Estimates for ideal, clean interfaces

NbRh₃(100) [Pm3̄m] on YSi₂(001) [I4₁/amd]; ML-predicted r2SCAN+rVV10; work of separation: 5.96 J/m²
Ga(111) [Cmce] on AlInN₂(010) [Pmc2₁] [wurtzite (10-10)]; ML-predicted r2SCAN+rVV10 (remark: this method failed a lab check: work of separation); work of separation: 2.12 J/m²
W(111) [Im3̄m] on Ti₂AlN(0001) [P6₃/mmc]; ML-predicted r2SCAN+rVV10; work of separation: 4.61 J/m²
Pnnm Ti2Se(100) on P6222 NbGe2(10-10); ML-predicted r2SCAN+rVV10; work of separation: 3.24 J/m²
Ni₃Ge(100) [Pm3̄m] on Cu₂HgGeS₄(001) [I4̄2m]; ML-predicted r2SCAN+rVV10 (remark: this method failed a lab check: work of separation); work of separation: 2.82 J/m²
Co₂MnSi(111) [Fm3̄m] on LaSF(001) [P4/nmm]; ML-predicted r2SCAN+rVV10 (remark: this method failed a lab check: work of separation); work of separation: 1.81 J/m²
Cr₃C₂(001) [Pnma] on ScSe(100) [Fm3̄m]; ML-predicted r2SCAN+rVV10; work of separation: 2.32 J/m²
ZrW₂(110) [Fd3̄m] on YNiSb(110) [F4̄3m]; ML-predicted r2SCAN+rVV10 (remark: this method failed a lab check: work of separation); work of separation: 3.24 J/m²
Fm-3m TaN(100) on Ima2 Ba2In2O5(100); ML-predicted r2SCAN+rVV10 (remark: this method failed a lab check: work of separation); work of separation: 2.6 J/m²
Zr₅Si₃(101̄0) [P6₃/mcm] on Ta₃Al₂C(110) [P4₁32]; ML-predicted r2SCAN+rVV10; work of separation: 3.7 J/m²
Pnma IrGe(001) on Fd-3m YPt2(100); ML-predicted r2SCAN+rVV10; work of separation: 3.39 J/m²
Cmcm ZrGe2(021) on C2 BaTi2O5(10-1); ML-predicted r2SCAN+rVV10 (remark: this method failed a lab check: work of separation); work of separation: 1.36 J/m²